Approximate values: calculated results with some random noise added.

Estimated metastable transition level below conduction band (0/-1) for a defect pair of a S dopant on an O site and a P dopant on a Si site in α-quartz silica (approximate HSE06): 1.9 eV.
Approximate HSE06 with spin–orbit coupling hole barrier from the first layer into the second for the AlxGa1−xN (x = 0.6875)–InxAl1−xN (x = 0.25) heterointerface on GaN(0001) (remark: this method failed a lab check: barrier for holes): about -0.11 eV.
Going by approximate r2SCAN, the lowest energy found relative to the nearest pair (charge +4, 5.08 Å apart) for a defect pair of a Zr dopant on an In site and a Mo dopant on an In site in c-indium oxide should be -0.06 eV.
Approximate r²SCAN+rVV10 | F-43m TiNiSn(110) on P-4m2 AlInAs2(100) [zincblende (110)] | work of separation | about 2.66 J/m²
Turning to Sn_Ge or Sn_Si at the interface between Si and the Si0.75Ge0.25(001) substrate (at a coverage of 1.66 × 10¹⁴ atoms cm⁻²) (remark: the alloy is an ordered stand-in), the approximate r2SCAN shift of the band offsets (Si less Si0.75Ge0.25) amounts to -0.01 eV.
Using approximate HSE06, we find that the metastable transition level below conduction band (+1/0) for Cl on O's site next to Sr on Zr's site in monoclinic ZrO2 (P21/c) (remark: Cl_O–Sr_Zr(+1) has rearranged away from the named sites; the host may rearrange around Cl_O–Sr_Zr(+1)) is 3.6 eV.
For interstitial Hf (Hf_i) diffusion in zinc telluride (ZnTe) (charge state +1, unpaired electrons: 3) (remark: The search reached its limit of time before it had tried every likely hop, so a lower path is likelier than usual; If the spin changes on the way, to 1 unpaired electrons, the barrier in r2SCAN could be as low as 0.99 eV), the approximate r2SCAN migration barrier (in all three dimensions) is 1.78 eV.
Based on approximate HSE06, the metastable transition level below conduction band (-1/-2) for a defect pair of H at an interstitial site and a Ca dopant on an Al site in α-alumina is estimated at about 3.5 eV.
Our approximate r2SCAN estimate of the lowest energy found relative to the nearest pair (charge +2, 5.08 Å apart) for a defect pair of a Ti dopant on an In site and a Hf dopant on an In site in cubic indium oxide is 0.24 eV.
Turning to a defect pair of a Ge dopant on a Zr site and a Cl dopant on an O site in baddeleyite (zirconia), the approximate HSE06 binding energy (positive if they attract) (between neutral defects) amounts to 2.39 eV.
In approximate r2SCAN, the upper bound on the migration barrier (in all three dimensions) associated with interstitial P (P_i) diffusion in monoclinic alumina (Al2O3) (C2/m, θ-phase, charge state +5) (remark: r2SCAN's barrier changed by +0.41 eV from the smaller supercell to the larger, so it may not be converged in the cell's size; In r2SCAN a form with the displaced host atom further from the guest, or the host further rearranged, lies up to 0.6 eV below the lowest compact form) is 4.15 eV.
In this work, the upper bound on the migration barrier (within the (0 1 0) plane) for interstitial As (As_i) diffusion in orthorhombic hafnium oxide (HfO2) (Pca21, polar orthorhombic, charge state -1) at the approximate r2SCAN level is about 1.32 eV.
Question: For a defect pair of a S dopant on a N site and a S dopant on a N site in gallium nitride (GaN), what is the binding energy (positive if they attract) (S_N(+1) + S_N(+1) → S_N–S_N(+2)) in approximate HSE06? Answer: -0.55 eV.
We report the approximate HSE06 energy relative to the main interface site (in place of Ge, in the interior of Ge) for S_Ge at the GaAs/Ge(001) heterointerface (at a coverage of 1.55 × 10¹⁴ atoms cm⁻²) as 0.78 eV.
